Properties predicted by machine learning for materials that may not exist (not simulated directly).

Compound & Method & Electron barrier [eV] \\
\hline
fluorite-structured SrF$_2$(111) covered by Co(0001) & ML-r²SCAN+rVV10 with HSE06 band edges & 3.45 \\
Sn-terminated orthorhombic perovskite-structured CaSnO$_3$(010) covered by Ga(010) & ML-r²SCAN+rVV10 with HSE06 band edges & 1.04 \\
X2 oxyorthosilicate-structured Y$_2$SiO$_5$($\bar{1}$11) covered by CuPd(110) & ML-r²SCAN+rVV10 with HSE06 band edges & 3.42 \\
Ir(111) on KTaO3(110) (cubic perovskite structure) & ML-r²SCAN+rVV10 with HSE06 band edges & 0.14 \\
β-YF3-structured YF$_3$(010) covered by Sb(0001) & ML-r²SCAN+rVV10 with HSE06 band edges & 3.97 \\
Pt3Sn(111) on Ca-ended CaTiO3(010) (orthorhombic perovskite structure) & ML-r²SCAN+rVV10 with HSE06 band edges & 1.45 \\
Cd(0001) on MgF2(100) (rutile structure) & ML-r²SCAN+rVV10 with HSE06 band edges & 1.87 \\
rock salt-structured LiCl(110) covered by Pt$_3$Sn(111) & ML-r²SCAN+rVV10 with HSE06 band edges & 4.53 \\
orthorhombic perovskite-structured LaGaO$_3$(100) covered by Ru(0001) & ML-r²SCAN+rVV10 with HSE06 band edges & 2.13 \\
shcherbinaite-structured V$_2$O$_5$(001) covered by TiN(001) & ML-r²SCAN+rVV10 with HSE06 band edges & 0.44 \\
spinel-structured ZnGa$_2$O$_4$(001) covered by Hf(0001) & ML-r²SCAN+rVV10 with HSE06 band edges & 0.23 \\
β-YF3-structured YF$_3$(001) covered by Cu$_3$Au(111) & ML-r²SCAN+rVV10 with HSE06 band edges & 4.62 \\
orthorhombic perovskite-structured SrSnO$_3$(001) covered by Rh(111) & ML-r²SCAN+rVV10 with HSE06 band edges & 0.62 \\
bixbyite-structured Y$_2$O$_3$(110) covered by Sn(100) & ML-r²SCAN+rVV10 with HSE06 band edges & 2.09 \\
SiO$_2$(001) (α-cristobalite type) covered by Al(001) & ML-r²SCAN+rVV10 with HSE06 band edges & 2.78 \\
Fe(110) on TeO2(101) (paratellurite structure) & ML-r²SCAN+rVV10 with HSE06 band edges & 1.82 \\
Sr-terminated orthorhombic perovskite-structured SrZrO$_3$(101) covered by Sr(111) & ML-r²SCAN+rVV10 with HSE06 band edges & 0.73 \\
fluorite-structured PbF$_2$(110) covered by Na(110) & ML-r²SCAN+rVV10 with HSE06 band edges & 1.25 \\
molybdite-structured MoO$_3$(100) covered by Ni(001) & ML-r²SCAN+rVV10 with HSE06 band edges & 0.39 \\
wurtzite-structured GaN(11$\bar{2}$0) covered by Mo(110) & ML-r²SCAN+rVV10 with HSE06 band edges & 1.01 \\
fluorite-structured CdF$_2$(111) covered by CuAu(101) & ML-r²SCAN+rVV10 with HSE06 band edges & 0.71 \\
bismite-structured Bi$_2$O$_3$(010) covered by Pt(001) & ML-r²SCAN+rVV10 with HSE06 band edges & 1.69 \\
Ni(111) on LaPO4(010) (monazite structure) & ML-r²SCAN+rVV10 with HSE06 band edges & 3.64 \\